Machine-learning estimates, not calculations

Crystal  Theory  Remark  Work of separation [J/m²]
P63/mmc AuSn(10-10) on F-43m BP(110)  ML-estimated r2SCAN+rVV10  this method failed a lab check: work of separation  1.23
MoP (101̄0)/BaF₂ (111) interface  ML-estimated r2SCAN+rVV10  this method failed a lab check: work of separation  0.44
VB₂ (101̄2)/BiCuS₂ (001) interface  ML-estimated r2SCAN+rVV10  this method failed a lab check: work of separation  2.77
Fm-3m ErSb(100) on I41/amd Sn(100)  ML-estimated r2SCAN+rVV10  -  0.98
cubic CdS (100)/InAs (100) interface  ML-estimated r2SCAN+rVV10  -  1.3
V (110) on N-ended tungsten carbide-type TaN (0001)  ML-estimated r2SCAN+rVV10  this method has passed no lab check, and failed one on pairs that react  7.01
Pd (111)/SiO₂ (100) (I4̄2d) interface  ML-estimated r2SCAN+rVV10  this method failed a lab check: work of separation  1.77
NaRhO₂ (0001)/Ge₂As₂Te₅ (0001) interface  ML-estimated r2SCAN+rVV10  -  0.66
Ta (111)/CoSn₂ (101) interface  ML-estimated r2SCAN+rVV10  -  3.35
Fm-3m Ir(111) on P4/mmm NbIr(101)  ML-estimated r2SCAN+rVV10  -  5.18
BeTe (111)A/SmSI (0001) interface  ML-estimated r2SCAN+rVV10  -  0.42
SrBi₂O₄ (100)/SiO₂ (100) (I4̄2d) interface  ML-estimated r2SCAN+rVV10  -  0.81
Bi₂Ir₂O₇ (110)/TbMg (110) interface  ML-estimated r2SCAN+rVV10  -  4.67